Estimates, from a fitted model

Columns: ML-estimated highest optical phonon frequency [wavenumbers]; ML-estimated elastic modulus [GPa]
Ca2FeH6: 1781 115
Sr<sub>2</sub>Fe<sub>0.7252</sub>Co<sub>0.0148</sub>Zn<sub>0.25</sub>Te<sub>0.9</sub>O<sub>6</sub>: 759 154
RbGaH<sub>4</sub>: 1821 14.7
Mg<sub>7</sub>Te<sub>6</sub>Cl<sub>2</sub>O<sub>18</sub>: 784 74
Ba<sub>2</sub>MnAs<sub>2</sub>: 236 54
KNa2MnC6N6: 2087 24.9
AgAl<sub>0.5</sub>Ga<sub>0.5</sub>O<sub>2</sub>: 720 154
InCo<sub>2</sub>P<sub>3</sub>O<sub>11</sub>: 1197 129
Pt<sub>3</sub>Se<sub>4</sub>: 228 88
Sr<sub>8</sub>Re<sub>2</sub>Mo<sub>3</sub>O<sub>24</sub>: 967 95
MnSnF<sub>4</sub> (No. 129): 475 47.9
Cs<sub>3</sub>Sb<sub>0.4</sub>Bi<sub>1.6</sub>Cl<sub>9</sub>: 303 18.9
RbNb(SiO3)3: 1156 113
Rb<sub>4</sub>HgAs<sub>2</sub>: 243 17.5
SZnO<sub>3</sub>: 1060 67
KRhC2: 1860 54
Nb(AgS)<sub>3</sub>: 396 32.8
NaAuSe5: 260 24.4
LaScSi: 288 97
BrH<sub>4</sub>FePO<sub>4</sub>·H<sub>2</sub>O: 3015 40.9
ZnC<sub>2</sub>S<sub>2</sub>: 1577 34.0
IrCrSe<sub>3</sub>: 283 115
Sc2BeSe4: 453 77
F<sub>2</sub>: 1108 8.9